Machine-learning estimates, not calculations

Formula & Theory & Remark & Work of separation [J/m²] \\
\hline
bcc Cs(111) deposited on hexagonal Nb4AlC3(0001) & surrogate r²SCAN+rVV10 & - & 0.7 \\
cubic GaP(110) deposited on cubic ScN(100) & surrogate r²SCAN+rVV10 & - & 0.6 \\
cubic FeSi(110) deposited on orthorhombic In4Te3(010) & surrogate r²SCAN+rVV10 & - & 1.2 \\
Pm-3n V3Sb(110) on P63/mmc MoSe2(0001) & surrogate r²SCAN+rVV10 & this method failed a lab check: work of separation & 2 \\
cubic TmMg(110) deposited on cubic C(110) & surrogate r²SCAN+rVV10 & this method failed a lab check: work of separation & 4.1 \\
ε-Ni3N(10-11) deposited on tetragonal CdAs2(110) & surrogate r²SCAN+rVV10 & this method failed a lab check: work of separation & 2.8 \\
P63/mmc CuAlO2(10-10) on P4/nmm SrHCl(001) & surrogate r²SCAN+rVV10 & - & 0.3 \\
cubic TiRu(100) deposited on Mn5Si3-type Ti5Si3(0001) & surrogate r²SCAN+rVV10 & - & 4.4 \\
Fm-3m Cu(111) on P63/mmc Pm(0001) & surrogate r²SCAN+rVV10 & - & 2.8 \\
Pb(111) bonded to CaO(110) (rock salt type) & surrogate r²SCAN+rVV10 & this method failed a lab check: a work of adhesion's change between two substrates & 0.9 \\
Pm-3m Ti3AlC(100) on P63/mmc Co(0001) & surrogate r²SCAN+rVV10 & - & 4.2 \\
tetragonal VNi3(001) deposited on cubic Rb2O(111) & surrogate r²SCAN+rVV10 & this method failed a lab check: work of separation & 0.6 \\
cubic MgAl2O4(111) deposited on hexagonal Si3N4(10-10) & surrogate r²SCAN+rVV10 & - & 2.7 \\
M'-type GdTaO4(001) deposited on rhombohedral LaAlO3(10-14) & surrogate r²SCAN+rVV10 & - & 1.7 \\